# ML estimates for possibly hypothetical materials (not first-principles results)

We ran ML-r2SCAN+U+rVV10 shifted to the HSE06 gap on Si2Ru5C3S5O35 (space group I-42m) and found that its estimated absorption onset energy minus bandgap is 0.04 eV.